Machine-learning estimates, not calculations

Compound & Space group & Case & Functional & Remark & (2-/1-) CTL above the VBM [eV] \\
\hline
molybdenite (MoS$_2$) & P6$_3$/mmc, hexagonal & complex formed by a Mo-site vacancy and a Ba-on-Mo substitution & surrogate HSE06 & shallow levels aren't counted & 0.88 \\